Estimated by a model fitted to DFT

estimated r²SCAN+rVV10 gives Gd3BiO3(20-1) covered by diplatinum silicide (101) (remark: this method failed a lab check: work of separation) a work of separation of 2.44 J/m².

estimated r²SCAN+rVV10 gives ThGe(100) covered by ZrRh3(100) a work of separation of 3.87 J/m².

estimated r²SCAN+rVV10 gives Im-3m V(100) on Fm-3m CdO(100) (remark: this method failed a lab check: work of separation) a work of separation of 2.79 J/m².

estimated r²SCAN+rVV10 predicts that gold(100) covered by indium(101) has a work of separation of 2.09 J/m².

estimated r²SCAN+rVV10 predicts that tin telluride (110) covered by argon(110) has a work of separation of 0.13 J/m².

estimated r²SCAN+rVV10 predicts that silver gallium telluride (101) covered by titanium aluminide (101) (remark: this method failed a lab check: work of separation) has a work of separation of 1.56 J/m².

estimated r²SCAN+rVV10 gives calcium fluoride (111) covered by digallium pentatelluride (100) a work of separation of 0.21 J/m².

estimated r²SCAN+rVV10 gives BaPd(111) covered by AlTi4N3(0001) a work of separation of 2.6 J/m².

estimated r²SCAN+rVV10 gives P6/mmm YGa2(10-11) on R-3 CaPtF6(01-12) (remark: this method failed a lab check: work of separation) a work of separation of 3.35 J/m².

estimated r²SCAN+rVV10 gives R-3m Bi(0001) on Cmcm HfTe5(010) a work of separation of 0.31 J/m².

estimated r²SCAN+rVV10 predicts that NdMg2(111) covered by vanadium(100) has a work of separation of 2.77 J/m².

estimated r²SCAN+rVV10 predicts that HgCdO2(11-1) covered by Nb21S8(100) (remark: this method failed a lab check: work of separation) has a work of separation of 3.16 J/m².